Machine-learning estimates, not calculations

ML-r2SCAN run on tetragonal zirconia, Au_i migration, q = +2 finished: migration barrier = 1.87 eV